Neural-network predictions.

amorphous Ga–Sc–O–N (33.8 at.% Ga, 8.4 at.% Sc, 46.8 at.% O and 11 at.% N) by ML-HSE06 (remark: a learned potential made the glass) => predicted Eg including tail states 3.6 eV
a-SiO2/a-HfO2 heterostructure with a ternary oxide interlayer of 75 cation% Ra and 25 cation% Y by ML-r²SCAN (remark: a learned potential made the glass; this method failed a lab check; the HfO2 is largely crystalline) => threshold voltage shift -0.97 V